formula  space group  case  functional  remark  result
PtTeSe  R3m  -  ML-r2SCAN+rVV10  -  G-modulus 27.6 GPa
amorphous antimony-selenium (28 at.% Sb and 72 at.% Se)  -  -  an ML model of a learned potential  -  density 5.04 g cm⁻³
NaLiSb2Se4  R-3m  neutral Li vacancy, Li-rich  ML-r2SCAN  -  defect formation enthalpy ΔHf 2.17 eV
P63/mmc Hf2S(10-12) on Pm-3m SrTiO3(100), fit 3  -  -  ML-r2SCAN+rVV10  this method failed a lab check  W_sep 3.04 J m-2
Al4CO4 (110) covered by bcc W (110)  -  -  ML-r2SCAN+rVV10 with HSE06 band edges  this method failed a lab check  Schottky barrier height for electrons 2.41 eV
amorphous Zn44Mg6O50  -  -  ML-r2SCAN  a learned potential made the glass  static relative permittivity εr 11.6
NaReSiO6  P2/c  -  ML-r2SCAN+rVV10  -  formation energy per atom -2.27 eV/atom
scandium bismuth sulfide (ScBi7S12)  P21/m  -  ML-r2SCAN+rVV10  -  B0 40.8 GPa
bismuth copper magnesium sulfide (BiCuMgS3)  P212121  -  ML-r2SCAN  -  effective mass (holes) 1.86 m_e
CaCoTeO5  C2/c  -  ML-r2SCAN+U and HSE06  -  total (electronic + ionic) dielectric constant 12.4
Hf2Au contact on SiGe (001)  -  -  ML-r2SCAN  -  interfacial energy per unit area (γ_int) 0.38 J m-2
Y3TlN  Pm-3m  -  ML-r2SCAN  -  G-modulus 70 GPa
TiOBr bilayer  -  -  ML-r2SCAN+rVV10  this method failed a lab check  work of separation W_sep 0.232 J m-2
LaGa2 contact on InP (001)  -  -  ML-r2SCAN with HSE06 band edges  this method failed a lab check  Schottky barrier height for electrons 0.08 eV
lutetium manganese silicide (LuMnSi)  Pnma  (101) surface  ML-r2SCAN  -  electron work function 3.23 eV
Ta5RhPt4 intermetallic  P4/mmm  -  ML-r2SCAN  -  intraband plasma frequency 6.00 eV
magnesium aluminum carbide (MgAl2C2)  P-3m1  P_C center, in the growth that favours it most  ML-r2SCAN with HSE06 band edges  further charges may be stable  formation energy with the Fermi level at midgap 1.91 eV
a-SiO2/a-HfO2 (oxide layer: 50% Mo + 50% Gd)  -  -  ML-r2SCAN  a learned potential made the glass; this method failed a lab check; the HfO2 is largely crystalline  Vth change -0.274 V
iridium antimonide (IrSb2)  P21/c  C_Sb center  ML-HSE06  further charges may be stable  (0/−) CTL above the VBM 0.20 eV
La(001) on SrO-ended SrTiO3(001) (cubic perovskite structure)  -  -  ML-r2SCAN+rVV10 with HSE06 band edges  -  Schottky barrier height for electrons -0.01 eV
Nd5Ta2O10Br  C2/m  -  ML-r2SCAN  -  total (electronic + ionic) dielectric constant 20.8
tungsten boride (W3B)  Pnma  -  ML-r2SCAN  -  intraband plasma frequency 3.84 eV
Tl3Cd2NiF9  P-3m1  -  ML-r2SCAN+U and HSE06  -  total (electronic + ionic) dielectric constant 22.6
LaNi2Al intermetallic  Pmmn  -  ML-r2SCAN  -  intrinsic resistivity at 300 K 27.6 μΩ·cm